Surrogate-model predictions

alpha-Al2O3 (R-3c), first-neighbour pair formed by a single B atom replacing Al and substitutional S on the O site by ML-predicted HSE06 (remark: shallow levels aren't counted) -> CBM-referenced depth of ε(+4/+2) 7.11 eV
monoclinic HfO2 (P21/c), Ba on Hf's site next to interstitial vanadium (V, which isn't a vacancy) by ML-estimated hybrid DFT (HSE06) (remark: shallow levels aren't counted) -> (0/-) acceptor level below the conduction band 1.95 eV
zinc-blende SiGe, single Mn interstitial adjacent to one Mg atom in place of a host Ge atom, an ordered alloy by surrogate HSE06 (remark: shallow levels aren't counted) -> +1/0 thermodynamic level below the CBM 1.03 eV
monoclinic ZrO2 (P21/c), nearest-neighbor pair of an O interstitial and an As atom occupying an O site by ML-predicted HSE06 (remark: shallow levels aren't counted) -> -1/-3 level below the conduction band minimum 1.88 eV
HfSiO4 (I41/amd), C at a site normally held by O and the Y_Si substitutional defect side by side by ML-HSE06 (remark: shallow levels aren't counted) -> E_C − ε(0/-1) 3.45 eV
tetragonal SrTiO3, complex of an extra C atom between lattice sites and the Nb-on-Sr substitution at nearest-neighbour separation by ML-predicted HSE06 (remark: shallow levels aren't counted) -> +5/+3 thermodynamic level below the CBM 1.15 eV
hexagonal La2O3, Sn replacing a La atom beside C on the O site by estimated HSE06 (remark: shallow levels aren't counted) -> depth of the +7/+5 level below the CBM 3.39 eV
fluorite CeO2, W on the Ce site next to interstitial O by ML-estimated HSE06 (remark: shallow levels aren't counted) -> charge transition level (-1/-2) below the conduction band minimum 0.13 eV
bulk 2H-MoS2, Ti on Mo's site next to W on Mo's site by ML-predicted HSE06 (remark: shallow levels aren't counted) -> -1/-2 level below the conduction band minimum 0.78 eV
4H-SiC, I on C's site next to Sb on Si's site by surrogate HSE06 (remark: shallow levels aren't counted) -> transition level below conduction band (+4/+3) 2.05 eV
zinc-blende GaAs, Si occupying one As site and the Ba-on-Ga substitution side by side by ML-estimated HSE06 (remark: shallow levels aren't counted) -> -1/-2 thermodynamic level below the CBM 0.33 eV
bulk 2H-WS2, complex of fluorine substituting for sulfur and a zirconium atom occupying a tungsten site by estimated HSE06 (remark: shallow levels aren't counted) -> 0/-1 level below the conduction band minimum 1.39 eV
β-Si3N4, nearest-neighbor pair of interstitial O and Zr in place of one Si atom by ML-estimated HSE06 (remark: shallow levels aren't counted) -> 0/-2 level below the conduction band minimum 3.45 eV
bixbyite In2O3 (Ia-3), Mg on the In sublattice adjacent to Te at a site normally held by O by ML-estimated HSE06 (remark: shallow levels aren't counted) -> transition level below conduction band (+5/+3) 1.62 eV
hexagonal GaN, F on N's site next to Se on N's site by ML-estimated HSE06 (remark: shallow levels aren't counted) -> energy of the +3/+1 transition below the conduction band bottom 1.25 eV
diamond, Fe on C's site next to Si on C's site by surrogate HSE06 (remark: shallow levels aren't counted) -> transition level below conduction band (+2/+1) 4.73 eV
rutile GeO2, Be_Ge-C_O pair by ML-predicted HSE06 (remark: shallow levels aren't counted) -> transition level below conduction band (-2/-3) 0.16 eV
Cu2O (Pn-3m), one P atom in place of a host O atom with the W_Cu substitutional defect as its nearest neighbour by surrogate HSE06 (remark: shallow levels aren't counted) -> E_C − ε(+1/0) 1.83 eV
periclase (MgO), nearest-neighbor pair of Zr at a Mg site and Sr replacing a Mg atom by ML-predicted HSE06 (remark: shallow levels aren't counted) -> charge transition level (0/-1) below the conduction band minimum 0.04 eV
InGaZnO4 (P2/m), Zr_In substitutional defect and W substituting for Zn on neighbouring sites, an ordered alloy by ML-estimated HSE06 (remark: shallow levels aren't counted) -> energy of the +3/+2 transition below the conduction band bottom 0.49 eV
silicon, extra, interstitial F atom beside an extra, interstitial Co atom by ML-estimated HSE06 (remark: shallow levels aren't counted) -> +2/0 level below the conduction band minimum 0.88 eV
rutile TiO2, substitutional K on the Ti sublattice next to a vacant Ti site by surrogate HSE06 (remark: shallow levels aren't counted) -> distance of the -1/-5 level below the conduction band 2.16 eV